Al0.1875Ga0.8125As0.25P0.75/In0.875Al0.125As on InP(001)
functional: ML-HSE06 + SOC
remark: this method failed a lab check
band offset CBM(second layer) − CBM(first layer): -0.43 eV

Zn₀.₄₃₇₅Cd₀.₅₆₂₅S₀.₅₆₂₅Te₀.₄₃₇₅/InAs heterostructure (substrate: Al₀.₈₁₂₅Ga₀.₁₈₇₅As(001))
functional: ML-HSE06 + SOC
remark: this method failed a lab check
band offset CBM(second layer) − CBM(first layer): -0.60 eV

GaAs₁₋ₓPₓ (x = 0.6875)/GaAs₁₋ₓPₓ (x = 0.875) heterostructure (substrate: AlAs₀.₄₃₇₅P₀.₅₆₂₅(001))
functional: ML-HSE06 + SOC
remark: this method failed a lab check
band offset CBM(second layer) − CBM(first layer): -0.11 eV

In0.375Ga0.625As0.5Sb0.5/GaAs0.125Sb0.875 on MgSe0.6875Te0.3125(001)
functional: ML-HSE06 + SOC
remark: this method failed a lab check
band offset CBM(second layer) − CBM(first layer): 0.38 eV